Properties predicted by machine learning for real and hypothetical materials (not first-principles results).

When the interchange of one Bi atom and one Mg atom in Ag2 Bi6 Li2 Mg3 Te14 (P-42m, tetragonal) (charge: 0) is calculated with ML-r2SCAN+rVV10, the site-exchange energy for two neighboring atoms is 0.65 eV.